Estimated by a model fitted to DFT

[surrogate HSE06] c-Si, substitutional bismuth dopant next to a vanadium interstitial: pairing energy (positive means attraction) for Bi_Si⁰ + vanadiumᵢ⁰ ⇌ (Bi_Si–vanadiumᵢ)⁰ = 0.55 eV
[ML-HSE06] monoclinic HfO2 (P21/c), Na at a site normally held by Hf directly beside Lu on the Hf sublattice: pair binding energy at total charge -2 = 0.16 eV
[ML-HSE06] fluorite CaF2, nearest-neighbour configuration of one Cl atom in place of a host F atom and the O-on-F substitution (remark: shallow levels aren't counted): position of the +3/+2 level above the VBM = 0.65 eV
[surrogate HSE06] 3C-SiC, nearest-neighbor pair of yttrium in place of one carbon atom and a sulfur atom occupying a carbon site: binding energy of the neutral pair = 1.49 eV